These calculated values have been blurred a little, so none is exact

Calculations on the (Sb_Ge + Sn_Ge) complex in Ge with approximate DFT-HSE06 yield a binding energy (positive if they attract) (Sb_Ge(+1) + Sn_Ge(0) → Sb_Ge–Sn_Ge(+1)) of -0.04 eV.